{"compound": "AgPO₃", "space_group": "P2₁/c, no. 14", "method": "ML-r2SCAN+rVV10", "ΔEf [eV/atom]": -1.73}